Estimates for ideal, clean interfaces

Crystal  Functional  Separation work [J/m^2]
fcc Ag(100)/cubic ZrIr₃(111) junction  ML-predicted r2SCAN+rVV10  2.95